Rough figures, taken from calculations and perturbed at random

Within approximate HSE06, zinc on the aluminum site next to the aluminum vacancy in wurtzite AlN (remark: Zn_Al–v_Al can rearrange into a lower defect; v_Al can rearrange into a lower defect) is found to have a neutral complex dissociation energy of 0.6 eV.

Sr on Hf's site next to interstitial H in ferroelectric orthorhombic HfO2 was studied in approximate HSE06, where its binding energy (positive if they attract) (between neutral defects) equals 4.87 eV.

A complex of F at an O site and F on the O site in wurtzite ZnO was studied in approximate HSE06, where its complex binding energy for total charge +2 equals -0.64 eV.

Within approximate HSE06, the Si-on-Zr substitution in the first coordination shell of N on the O sublattice in monoclinic ZrO2 is found to have a binding energy of the neutral pair of 0.45 eV.

Within approximate HSE06, the nearest-neighbour pair of As occupying one Si site and the Pt-on-Si substitution in silicon is found to have a fixed-charge binding energy (q = -1) of 0.87 eV.

The Al_Zr-La_Hf pair in HfZrO4 (Pc) (an ordered alloy) was studied in approximate HSE06 (remark: the host may rearrange around Al_Zr–La_Hf(+2); the host may rearrange around Al_Zr(+1); the host may rearrange around La_Hf(+2)), where its equilibrium binding energy at the host's own trapped hole's level equals 1.45 eV.

A nearest-neighbor pair of a Mg_Si substitution and a Be_Si substitution in 4H-SiC was studied in approximate HSE06, where its binding energy at E_F = the valence band's top equals 0.27 eV.

Within approximate HSE06, the Mg_Sc substitutional defect immediately neighbouring Mg substituting for Sc in bixbyite Sc2O3 is found to have a neutral-state association energy of 1.1 eV.

Within approximate HSE06, Li on Mg's site next to N on O's site in rock-salt MgO is found to have an energy gain upon Li_Mg(-1) + N_O(-1) → Li_Mg–N_O(-2) of -0.77 eV.

Within approximate HSE06, a complex of Ga occupying one Al site and Ga occupying one Al site at nearest-neighbour separation in α-Al2O3 (remark: some electrons of Ga_Al–Ga_Al(-2) may be the host's own; some electrons of Ga_Al(-2) may be the host's own) is found to have a binding energy (positive if they attract) (Ga_Al(-2) + Ga_Al(0) → Ga_Al–Ga_Al(-2)) of -0.17 eV.

Substitutional Li on the Ga sublattice paired with a F atom at an interstitial site in wurtzite GaN was studied in approximate HSE06 (remark: Li_Ga–F_i(0) can rearrange into a lower defect; Li_Ga–F_i can rearrange into a lower defect; F_i can rearrange into a lower defect), where its reaction energy gain for Li_Ga(-1) + F_i(+1) → Li_Ga–F_i(0) equals 2.48 eV.

Within approximate HSE06, O on N's site next to S on N's site in BN (F-43m) is found to have a binding energy for O_N(+1) + S_N(+1) → O_N–S_N(+2) of -0.72 eV.

S replacing an As atom beside Mg replacing a Ga atom in zinc-blende GaAs (F-43m) was studied in approximate HSE06, where its binding energy associated with Mg_Ga(-1) + S_As(+1) → Mg_Ga–S_As(0) equals 0.69 eV.

Within approximate HSE06, Be on C's site next to Ge on C's site in diamond is found to have a stabilization energy of the pair in Be_C(-2) + Ge_C(0) → Be_C–Ge_C(-2) of -1.38 eV.

Hf on Ga's site next to Sn on Ga's site in β-Ga2O3 (C2/m) was studied in approximate HSE06, where its binding energy associated with Hf_Ga(+1) + Sn_Ga(+1) → Hf_Ga–Sn_Ga(+2) equals -0.33 eV.

Within approximate HSE06, Cl on O's site next to Zn on Cu's site in Cu2O (Pn-3m) is found to have a binding energy in the neutral charge state of 1.63 eV.